{"formula": "46.1SnO2–17.6Al2O3–32.7ZrO2–3.6In2O3 glass (mol%)", "xc": "ML-r2SCAN with HSE06's shift", "remark": "a learned potential made the glass; this method failed a lab check", "refractive index n at λ = 633 nm": 1.99}
{"formula": "amorphous Si57As21Al11Zr11 oxide", "xc": "ML-r2SCAN with HSE06's shift", "remark": "a learned potential made the glass; this method failed a lab check", "refractive index n at λ = 633 nm": 1.60}
{"formula": "amorphous Fe81Hf19 oxynitride with 53% N", "xc": "ML-r2SCAN with HSE06's shift", "remark": "a learned potential made the glass; this method failed a lab check", "refractive index n at λ = 633 nm": 2.36}
{"formula": "amorphous As63Se19Si18 oxide", "xc": "ML-r2SCAN with HSE06's shift", "remark": "a learned potential made the glass; this method failed a lab check", "refractive index n at λ = 633 nm": 1.75}
{"formula": "60In2O3–40SnO2 glass (mol%)", "xc": "ML-r2SCAN with HSE06's shift", "remark": "a learned potential made the glass; this method failed a lab check", "refractive index n at λ = 633 nm": 2.13}
{"formula": "Zr90B10 glass (1.958 g/cc)", "xc": "ML-r2SCAN with HSE06's shift", "remark": "a learned potential made the glass; this method failed a lab check", "refractive index n at λ = 633 nm": 2.42}
{"formula": "amorphous Si61Hf39 oxynitride with 50% N", "xc": "ML-r2SCAN with HSE06's shift", "remark": "a learned potential made the glass; this method failed a lab check", "refractive index n at λ = 633 nm": 2.05}
{"formula": "59SnO2–18.6In2O3–9.6Ga2O3–12.8MgO glass (mol%)", "xc": "ML-r2SCAN with HSE06's shift", "remark": "a learned potential made the glass; this method failed a lab check", "refractive index n at λ = 633 nm": 2.04}
{"formula": "amorphous Hf64Zn29Sr4Si3 oxide", "xc": "ML-r2SCAN with HSE06's shift", "remark": "a learned potential made the glass; this method failed a lab check", "refractive index n at λ = 633 nm": 2.03}
{"formula": "33.3Al2O3–49.3ZrO2–17.3HfO2 glass (mol%)", "xc": "ML-r2SCAN with HSE06's shift", "remark": "a learned potential made the glass; this method failed a lab check", "refractive index n at λ = 633 nm": 1.96}
{"formula": "Hf76N24 glass (2.463 g/cc)", "xc": "ML-r2SCAN with HSE06's shift", "remark": "a learned potential made the glass; this method failed a lab check", "refractive index n at λ = 633 nm": 2.59}
{"formula": "amorphous Mg58Hf28Sb14 oxide", "xc": "ML-r2SCAN with HSE06's shift", "remark": "a learned potential made the glass; this method failed a lab check", "refractive index n at λ = 633 nm": 1.89}
{"formula": "88GeO2–12WO3 glass (mol%)", "xc": "ML-r2SCAN with HSE06's shift", "remark": "a learned potential made the glass; this method failed a lab check", "refractive index n at λ = 633 nm": 1.67}
{"formula": "amorphous Zn36As36In28 oxide", "xc": "ML-r2SCAN with HSE06's shift", "remark": "a learned potential made the glass; this method failed a lab check", "refractive index n at λ = 633 nm": 1.95}
{"formula": "81WO3–19Al2O3 glass (mol%)", "xc": "ML-r2SCAN with HSE06's shift", "remark": "a learned potential made the glass; this method failed a lab check", "refractive index n at λ = 633 nm": 1.79}
{"formula": "82.3SnO2–13.5SiO2–4.2Ga2O3 glass (mol%)", "xc": "ML-r2SCAN with HSE06's shift", "remark": "a learned potential made the glass; this method failed a lab check", "refractive index n at λ = 633 nm": 1.99}
{"formula": "amorphous Zr75Ti25 oxide", "xc": "ML-r2SCAN with HSE06's shift", "remark": "a learned potential made the glass; this method failed a lab check", "refractive index n at λ = 633 nm": 2.25}
{"formula": "64.3SiO2–17B2O3–10.5GeO2–8.2SrO glass (mol%)", "xc": "ML-r2SCAN with HSE06's shift", "remark": "a learned potential made the glass; this method failed a lab check", "refractive index n at λ = 633 nm": 1.50}
{"formula": "42In2O3–26.1P2O5–31.9ZnO glass (mol%)", "xc": "ML-r2SCAN with HSE06's shift", "remark": "a learned potential made the glass; this method failed a lab check", "refractive index n at λ = 633 nm": 1.86}
{"formula": "89SrO–11HfO2 glass (mol%)", "xc": "ML-r2SCAN with HSE06's shift", "remark": "a learned potential made the glass; this method failed a lab check", "refractive index n at λ = 633 nm": 1.88}
{"formula": "amorphous Ga91Si9 oxide", "xc": "ML-r2SCAN with HSE06's shift", "remark": "a learned potential made the glass; this method failed a lab check", "refractive index n at λ = 633 nm": 1.84}
{"formula": "amorphous As71Ga23In6 oxide", "xc": "ML-r2SCAN with HSE06's shift", "remark": "a learned potential made the glass; this method failed a lab check", "refractive index n at λ = 633 nm": 1.78}
{"formula": "Si0.49Ti0.3Zr0.21O0.819N0.787 glass", "xc": "ML-r2SCAN with HSE06's shift", "remark": "a learned potential made the glass; this method failed a lab check", "refractive index n at λ = 633 nm": 2.26}
{"formula": "amorphous Ta71Al29 oxynitride with 7% N", "xc": "ML-r2SCAN with HSE06's shift", "remark": "a learned potential made the glass; this method failed a lab check", "refractive index n at λ = 633 nm": 2.05}
{"formula": "76.5SiO2–12.3B2O3–11.1Al2O3 glass (mol%)", "xc": "ML-r2SCAN with HSE06's shift", "remark": "a learned potential made the glass; this method failed a lab check", "refractive index n at λ = 633 nm": 1.48}
{"formula": "Zn0.7Ta0.3O0.408N0.695 glass", "xc": "ML-r2SCAN with HSE06's shift", "remark": "a learned potential made the glass; this method failed a lab check", "refractive index n at λ = 633 nm": 2.41}
{"formula": "55.8ZrO2–16.3Ta2O5–27.9TiO2 glass (mol%)", "xc": "ML-r2SCAN with HSE06's shift", "remark": "a learned potential made the glass; this method failed a lab check", "refractive index n at λ = 633 nm": 2.22}
{"formula": "Hf0.7Ca0.3O0.68N0.68 glass", "xc": "ML-r2SCAN with HSE06's shift", "remark": "a learned potential made the glass; this method failed a lab check", "refractive index n at λ = 633 nm": 2.33}
{"formula": "61In2O3–29Ga2O3–10Al2O3 glass (mol%)", "xc": "ML-r2SCAN with HSE06's shift", "remark": "a learned potential made the glass; this method failed a lab check", "refractive index n at λ = 633 nm": 2.02}
{"formula": "amorphous Si65Ba14Al12Zr9 oxide", "xc": "ML-r2SCAN with HSE06's shift", "remark": "a learned potential made the glass; this method failed a lab check", "refractive index n at λ = 633 nm": 1.59}
{"formula": "36.1B2O3–55.8ZnO–8.2SiO2 glass (mol%)", "xc": "ML-r2SCAN with HSE06's shift", "remark": "a learned potential made the glass; this method failed a lab check", "refractive index n at λ = 633 nm": 1.67}
{"formula": "B89H11 glass (2.230 g/cc)", "xc": "ML-r2SCAN with HSE06's shift", "remark": "a learned potential made the glass; this method failed a lab check", "refractive index n at λ = 633 nm": 3.4}